Learned estimates of DFT results for known or invented materials

With ML-PBEsol + spin-orbit coupling, we obtain for rhombohedral Au5V [R32] an electrical resistivity at 300 K of 50 μΩ cm.
Calculations on the (101) surface of UTaAl2 [I4/mmm] with ML-DFT-r2SCAN yield a work function Φ of 3.49 eV.
With ML-r2SCAN+rVV10 with HSE06 band edges, we obtain for YAlO3(001) (orthorhombic perovskite type) with a Pt(111) overlayer an n-SBH of 4.23 eV.
Calculations on a film of Sr3SnO(110) (Pm-3m) on GeTe(111) (Fm-3m) with ML-r2SCAN+rVV10 (remark: this method failed a lab check) yield an interface separation energy of 1.16 J/m2.